Q: What does ML-DFT-r2SCAN give for melt-quenched amorphous MgSiTiYOx (Mg:Si:Ti:Y = 47:45:5:3) (remark: a learned potential made the glass)?
A: The estimated energy gap including band tails is 3.54 eV.

Q: What does ML-r2SCAN+D3 give for melt-quenched amorphous Ge–Te–S (32 at.% Ge, 10 at.% Te and 58 at.% S) (remark: a learned potential made the glass)?
A: The estimated Eg excluding tail states is 1.93 eV.